Estimates only: a machine-learned model predicted what each named method would give, and no value below is a calculation or measurement. Some random noise has been added.

The estimated HSE data give the binding energy (positive = bound) for neutral defects for the Bi(O)-Al(Cu) complex in cuprite Cu2O as 1.29 eV.
The estimated HSE prediction for the binding energy (positive if they attract) (between neutral defects) of the complex formed by Al-site Pd and Pt at an interstitial site (Pd_{Al}–Pt_{i}) in alpha-Al2O3 (R-3c, rhombohedral) is 2.2 eV.
The estimated HSE number for the neutral complex binding energy of the nearest-neighbour configuration of one niobium atom adsorbed on the sheet and an adsorbed fluorine atom in monolayer MoS2 is about 4.0 eV.
Result for a defect pair of a Mo-on-Ga substitution and a Hf interstitial in gallium phosphide GaP, estimated HSE level, association energy for neutral pair from neutral constituents (isolated defects minus complex): 1.5 eV.
The estimated HSE pair binding energy (positive if bound) for neutral pair from neutral constituents for interstitial Fe next to interstitial Ti in wurtzite GaN (P63mc) is 1.5 eV.
For Br on N's site next to Te on N's site in wurtzite AlN (P63mc), the association energy for neutral defects (> 0 is attractive) at the estimated HSE level of theory is -0.5 eV.
The short answer is that the estimated HSE binding energy (neutral defects, > 0 is attractive) for a vacancy of Al next to C on O's site in rhombohedral LaAlO3 (R-3c) is 2.7 eV.
System: substitutional bismuth on the tellurium site next to an interstitial sodium atom (Bi$_{\mathrm{Te}}$–Na$_{\mathrm{i}}$) in cubic CdTe; functional: estimated HSE; binding energy (positive if they attract) (between neutral defects): 1.8 eV.
We consider one cobalt atom adsorbed on the sheet immediately neighbouring a vacant W site in monolayer WS2, for which the estimated HSE binding energy (neutral pair relative to its separate neutral parts, positive if bound) is 4.77 eV.
Method: estimated HSE; property: pairing energy for neutral pair from neutral constituents (positive if bound); structure: a silicon-site vacancy adjacent to a zinc-on-silicon substitution in 3C-carborundum (F-43m, cubic); value: 0.6 eV.
Note on the iron-oxygen pair (Fe_i–O_As) in cubic BAs (F-43m, cubic): binding energy (neutral defects, positive = bound) with estimated HSE is about 2.1 eV.
What does estimated HSE give for the E_bind (isolated defects minus complex) for neutral pair from neutral constituents of Mn on Cu's site next to interstitial Mn in Cu2O (Pn-3m)? 2.61 eV.
According to estimated HSE, the pairwise binding energy for one boron atom adsorbed on the sheet adjacent to an added tantalum atom on top of the layer in monolayer MoTe2 (remark: all defects neutral) equals about -0.1 eV.
Based on estimated HSE, the association energy (neutral pair from neutral constituents, isolated defects minus complex) for a defect pair of a B interstitial defect and an Au interstitial defect in HfSiO4 (I4_1/amd) is estimated at 3.23 eV.
Estimated HSE | a H interstitial defect neighboring Se substituting for O (H_i–Se_O) in cubic indium sesquioxide | binding energy (positive if they attract) (between neutral defects) | 0.4 eV
What does estimated HSE give for the association energy (energy released on pairing, with all species neutral) of an adsorbed nickel atom trapped at a vacancy on the Mo sublattice in monolayer MoS2? about 4.51 eV.
Estimated binding energy E_b for neutral defects (positive means attraction) for a defect pair of the vanadium interstitial and the Al interstitial in B1 MgO (estimated HSE): 3.4 eV.
With exchange and correlation described by estimated HSE, the binding energy (positive if they attract) (between neutral defects) for the Sb_O-Cr_Al associate in corundum (aluminum oxide) is about 0.6 eV.
